Properties predicted by machine learning for real and hypothetical materials.

ordered LiHg0.5Zn0.5F4 (C2/m) was studied in ML-DFT (r2SCAN), where its density equals 4.9 g/cm³.

RuAl5Nb4 (Cmmm) was studied in ML-DFT (r2SCAN), where its density equals 6.3 g/cm³.

W2ZnLi2O8 (P-1) was studied in ML-DFT (r2SCAN), where its density equals 6.9 g/cm³.

SnMgTiO4 (C2) was studied in ML-HSE06+D3, where its density equals 4.6 g/cm³.

Within ML-DFT (r2SCAN), Mo4Th3N12 (R3) is found to have a density of 8.4 g/cm³.

Within ML-DFT-PBEsol, Co4Li3Si8 (Pm-3m) is found to have a density of 4.5 g/cm³.

InMg2B2 (P-6m2) was studied in ML-DFT (r2SCAN), where its density equals 4.0 g/cm³.

Within ML-DFT (r2SCAN), Zr19Si20 (Cmcm) is found to have a density of 5.6 g/cm³.

Within ML-r²SCAN+rVV10, C5H8NO4Tl (P1) is found to have a density of 3.2 g/cm³.

RhF2 (Cmcm) was studied in ML-hybrid DFT (HSE06), where its density equals 5.7 g/cm³.

C6H5Br3KNO5Ru (P-1) was studied in ML-r²SCAN+rVV10, where its density equals 2.9 g/cm³.

Ga3Th4La3 (P6_3mc) was studied in ML-DFT (r2SCAN), where its density equals 8.7 g/cm³.

Within ML-DFT (r2SCAN), Cu4Pd4Ti3 (I-42m) is found to have a density of 8.9 g/cm³.

ThY2Na5I13Cl2 (P6_3/mmc) was studied in ML-DFT (r2SCAN), where its density equals 3.9 g/cm³.

Within ML-DFT (r2SCAN), Al4Mg2Sr (I4/mmm) is found to have a density of 2.6 g/cm³.

Within ML-DFT (r2SCAN), ZnScGe (I4/mmm) is found to have a density of 5.7 g/cm³.